# Estimates from a network trained on simulations for known or invented materials (not first-principles results)

compound & symmetry & theory & resistivity times mean free path along best axis [×10⁻¹⁶ Ω m²] \\
\hline
Ba$_3$SrZnIn$_4$Ni & P1 & ML-r²SCAN+rVV10 & 24.6 \\
Ti$_6$AuSc$_2$ & P-62m & ML-r²SCAN & 17.4 \\
CaAuRh$_3$ & Cmcm & ML-r²SCAN & 10.4 \\
La2Ni4GaGe & P-3m1 & ML-r²SCAN & 9.5 \\
Sr$_2$SbAl & R3m & ML-r²SCAN & 81 \\
Y5RuMg2 & Pbam & ML-r²SCAN & 22.7 \\
V$_6$In$_4$Mo$_2$Ir$_3$N$_6$ & Immm & ML-r²SCAN+rVV10 & 14.7 \\
Pt$_3$Ga & I4/mcm & ML-r²SCAN & 12.9 \\
U$_3$PaIn$_3$BiPd$_4$ & P-62m & ML-r²SCAN & 29.7 \\
Y2Au4Zn3Al & P-4m2 & ML-r²SCAN & 9.8 \\
Ca$_8$Al$_2$Si & Immm & ML-r²SCAN & 36.3 \\
MgAuGe$_2$ & Cmcm & ML-r²SCAN & 12.3 \\
Ge$_3$PdAs$_4$ & Pm & ML-r²SCAN & 35.3 \\
Nb$_8$Ga$_2$SbIr$_2$Ru$_{10}$ & Immm & ML-r²SCAN & 14.0 \\
Y4ScAu5 & P4/mmm & ML-r²SCAN & 11.6 \\
ScHf2InSi & C2/m & ML-r²SCAN & 15.8 \\
AlLaP$_2$ & Pmc2$_1$ & ML-r²SCAN & 399 \\
Zr$_2$ScSi$_2$ & Immm & ML-r²SCAN & 14.1 \\
Mg$_4$CuGa & I422 & ML-r²SCAN & 11.0 \\
Y$_2$Sb$_3$Au$_2$ & C2/m & ML-r²SCAN & 30.9 \\
Al$_3$Rh$_5$ & Cmmm & ML-r²SCAN & 10.1 \\
Nb$_2$WSi$_2$ & P4/mbm & ML-r²SCAN & 12.6 \\
MgPdCuNi & I-4m2 & ML-r²SCAN & 10.4 \\
Sc$_2$Ga$_3$Al$_3$ & Pmmm & ML-r²SCAN & 12.2 \\